Ca₅MgCu₆ (space group Immm, #71)
functional: ML-r2SCAN
Drude plasma frequency: 4.86 eV

Sr3Mo2O7 (space group P-42m)
functional: ML-r2SCAN+U
predicted VBM–CBM gap: 0.60 eV

K3TaO4 (space group Pmn21)
functional: ML-r2SCAN
remark: without LO-TO splitting
top zone-centre optical mode: 817 cm⁻¹

Y₂Ni₉B(112̄4) surface (space group P6/mmm, #191)
functional: ML-r2SCAN
surface energy per unit area: 2.13 J/m2

MnPtZrO₆ (space group P1̄, #2)
functional: ML-r2SCAN+U
enthalpy of formation: -2.07 eV atom⁻¹

NaBa₃VO₆(112̄0) surface (space group R3̄c, #167), from the bulk band edges
functional: ML-r2SCAN
E_vac − E_VBM: 3.07 eV

ScAlO3 (space group Pnma), O migration by the vacancy mechanism, charge: -2, path: the easiest
functional: ML-HSE06 on a learned potential's paths
diffusion energy barrier: 0.80 eV

Sc₂Mo₂N₃ (space group Pmm2, #25)
functional: ML-r2SCAN
enthalpy of formation: -1.38 eV atom⁻¹

Ce₂SiS₅(101̄) surface (space group P2₁/c, #14)
functional: ML-r2SCAN
E_vac − E_VBM: 4.84 eV

Sc₁₆PS₈ (space group Cmcm, #63)
functional: ML-r2SCAN
Drude plasma frequency: 1.81 eV

KTaO3/La0.5Bi0.5Sc0.5Lu0.5O3 on SrZrO3(001)
functional: an ML model of a dielectric-dependent hybrid + SOC
remark: this method failed a lab check
valence band lineup (KTaO₃ measured from La₀.₅Bi₀.₅Sc₀.₅Lu₀.₅O₃): -0.63 eV

crystalline V3ZrAg4 on amorphous Al2O3
functional: ML-r2SCAN
remark: a learned potential made the glass; this method failed a lab check
effective workfunction Φ_eff: 3.90 eV

amorphous Al76Ca19Si5 oxynitride with 30% N
functional: ML-r2SCAN+rVV10
remark: a learned potential made the glass
density: 3.00 g/cm³

Na7TaO6 (space group R3), interstitial O, in the growth that favours it most
functional: ML-r2SCAN with HSE06 band edges
remark: further charges may be stable
defect formation energy at mid-gap: 1.21 eV

Mg₄ZnGe₅Sb₆As₄(021) surface (space group Pban, #50)
functional: ML-r2SCAN+rVV10
surface energy per unit area: 0.70 J/m2

Ca₂HfP₂Se (space group P3̄m1, #164)
functional: ML-r2SCAN
Drude plasma frequency: 1.62 eV

KNaS₂O₇ (space group P2₁2₁2₁, #19)
functional: ML-r2SCAN+rVV10
CBM effective mass: 0.59 m_e

Sr₇In (space group Pnma, #62)
functional: ML-r2SCAN
compression modulus: 13.3 GPa

amorphous Si89Y11 oxynitride with 16% N
functional: an ML model of a learned potential
density: 2.68 g/cm³

glassy Sc-La-Al-O-N (cation ratio Sc:La:Al = 80:11:9, N/(N+O) = 0.54)
functional: ML-r2SCAN
remark: a learned potential made the glass
ε(0): 23.9

Y2CoPt3Si4 (space group P-4m2)
functional: ML-r2SCAN
predicted VBM–CBM gap: 0.00 eV

Bi₆SeS₄ (space group C2/m, #12)
functional: ML-r2SCAN
compression modulus: 29.8 GPa

Sr3CuI7 (space group Fm-3m)
functional: ML-r2SCAN
electronic dielectric permittivity εel (r2SCAN meta-GGA): 3.75

TiSi₂(021) (Cmcm) deposited on fluorite ThO₂(111)
functional: ML-r2SCAN+rVV10
remark: this method failed a lab check
work of interfacial separation: 0.95 J/m2

cubic KZnF₃(110) deposited on cubic PbSe(100)
functional: ML-r2SCAN+rVV10
remark: this method failed a lab check
work of interfacial separation: 0.38 J/m2

AgNbO3 (space group R3c), Sr on Ag's site
functional: ML-r2SCAN with HSE06 band edges
remark: further charges may be stable
(+/0) defect level above the top of the valence band: 3.10 eV

scandium(III) sulfide (space group Fddd, #70), Pt_{Sc} center
functional: ML-r2SCAN+rVV10 with HSE06 band edges
remark: further charges may be stable
(0/-) defect level above the top of the valence band: 1.25 eV

tantalum (space group P6₃/mmc, #194), isolated Si solute atom
functional: ML-r2SCAN
ΔH_sol (elemental solute reference): -0.95 eV

Fm-3m TbAs(100) on Pmc21 AlGaN2(010) [wurtzite (10-10)]
functional: ML-r2SCAN+rVV10 with HSE06 band edges
remark: this method failed a lab check; 4f levels left out
Schottky barrier Φn: 2.03 eV

C₅H₁₂ClGaO (space group P3m1, #156), interstitial O diffusion, ion charge: 1, path: the easiest
functional: ML-r2SCAN+rVV10 on a learned potential's paths
diffusion energy barrier: 0.67 eV

silicon diselenide (space group Ibam, #72), Pd_{Se} center
functional: ML-DD-RSH-CAM
remark: further charges may be stable
(+/0) defect level above the top of the valence band: 0.79 eV

Zn₂InOsO₆ (space group P2₁/c, #14)
functional: ML-r2SCAN and HSE06
high-frequency relative permittivity: 5.51